Estimates, from a fitted model

# ML-estimated bandgap [eV]; ML-estimated linear thermal expansion coefficient [10⁻⁶/K]; ML-estimated volume per atom [Å³]; ML-estimated heat conductivity [W/(m K)]; ML-estimated energy of formation [eV/atom]
Sr₂Hg₃AsS₄I₅: 2.32 23.4 31.3 0.319 -0.87
Eu₂VNiO₆: 1.43 9.5 11.35 3.30 -2.80
Mg₃As₂Se₉: 1.77 13.7 25.2 1.49 -0.63
AgLaSiSe₄: 2.45 11.8 25.2 0.69 -1.14
Ge₂Te₃: 1.02 17.0 30.8 3.29 -0.12
La3Ga0.1In0.9Ge0.5S7: 2.57 11.6 24.0 0.97 -1.85
CdS₀.₄Te₀.₆ (No. 216): 1.54 4.9 29.7 2.69 -0.60
SrGeSe3: 2.04 14.5 27.6 0.84 -1.14
BeSnAs₂: 1.20 6.4 21.8 11.1 -0.19
NiAl₂F₈: 5.95 12.3 11.33 4.63 -3.37
BaGdCu0.3Ag0.7Se3: 1.99 14.7 26.6 0.85 -1.75
Sr₈Tl₁₀O₂₃: 2.05 11.1 15.13 1.87 -1.75
In2Cu2HgO5 (Cm): 1.58 5.6 14.01 4.09 -1.17
Ba₀.₆Ca₁.₄SiO₄: 6.85 12.1 13.42 2.56 -3.43
Na2SCl6O18 (R-3): 6.94 44.3 14.86 1.33 -0.40
FeTe₀.₈₅S₀.₁₅O₄: 2.47 9.7 12.85 3.01 -1.44
ScBiSe₃: 0.60 12.9 26.0 1.04 -1.07
Ni₀.₉₅Co₀.₀₅PS₃: 1.60 13.6 18.67 5.8 -0.45
AsKNa₂: 1.02 34.1 26.2 1.48 -0.53
Yb(BiTe₂)₂: 0.25 15.1 33.1 0.89 -0.60
K₄BaCl₆: 7.61 36.6 31.3 1.32 -2.45
Fe₁.₉₄Ho₀.₀₆O₃: 2.13 9.6 10.24 8.4 -1.78
CoBiBr₆: 2.11 27.6 31.2 0.54 -0.65
SrAl₄Se₇: 3.46 11.1 25.3 0.86 -1.33
Cr₂Cd₀.₁Hg₀.₉Se₄: 0.74 8.0 22.1 1.72 -0.62
Y₄FeSb₂S₁₀: 1.00 11.1 21.8 1.12 -1.52
Sr₂TiGeO₆: 3.18 9.4 11.48 5.6 -3.04
ZrCs₃Se₄: 2.78 28.1 40.5 0.68 -1.52
ErGaZn₉O₁₂: 3.17 5.8 12.17 7.1 -2.04
Bi₀.₂₁Dy₀.₇₉VO₄: 3.04 4.8 13.73 3.61 -2.90
Cd₀.₉Mg₀.₁S: 2.64 4.0 24.7 5.0 -0.85
Li₄.₃₇Ga₀.₈₉Sn₀.₀₆Ge₀.₁₈Se₄: 2.67 19.0 20.6 1.99 -1.19